Estimated by a model fitted to DFT

When P-3m1 Ti2O(10-10) on I4/mmm MoSi2(101) is calculated with ML-r2SCAN+rVV10, the work of separation is 4.3 J m-2.
We ran ML-r2SCAN+rVV10 on ScNi<sub>2</sub>(111) [Fd-3m]/Sb<sub>2</sub>Se<sub>3</sub>(100) [Pnma] (remark: this method failed a lab check: work of separation) and found that its work of separation is 2.8 J m-2.